Calculated results with some random noise added

| formula | symmetry | system | functional | remark | E$_{mig}$ for 3D diffusion [eV] |
|---|---|---|---|---|---|
| Cu2O | Pn-3m | Br migration by the interstitial mechanism, cuprite, charge +1 | approximate r²SCAN | The lowest form's or the saddle's largest moves, in the smaller cell and then in HSE06, add up to over 0.8 Å, so HSE06's value is less sure; At the lowest form the closed shell isn't the lowest electronic state; In r2SCAN, at the lowest form, the triplet lies only +0.01 eV from the closed shell before it relaxes, and no path was calculated in it | 0.36 |